Estimates for ideal, clean interfaces

estimated r²SCAN+rVV10 predicts that the rock salt-type VC(110)/Ti(0001) interface (remark: this method has passed no lab check, and failed one on pairs that react) has an interfacial cleavage energy of 5.91 J m⁻².